# ML estimates for known or invented materials (not calculations)

RaSr3O4 (space group Pm-3m); ML-r²SCAN+SOC; Eg (r2SCAN+SOC): 2.64 eV